Machine-learning estimates, not calculations

ML-estimated r2SCAN+rVV10 predicts that a FeNi3(110) (Pm-3m)/Co(110) (Fm-3m) junction has an interfacial work of separation of 6.44 J/m^2.

ML-estimated r2SCAN+rVV10 gives a V8N(100) (P4_2/mnm)/CaSe(100) (Fm-3m) junction (remark: this method failed a lab check: work of separation) an interfacial work of separation of 1.53 J/m^2.

ML-estimated r2SCAN+rVV10 gives a SiO2(110) (I-42d)/Ge2As2Te5(0001) (P-3m1) junction an interfacial work of separation of 0.61 J/m^2.

ML-estimated r2SCAN+rVV10 predicts that a LaS(100) (Fm-3m)/PbI2(0001) (P6_3mc) junction (remark: this method failed a lab check: work of separation) has an interfacial work of separation of 0.51 J/m^2.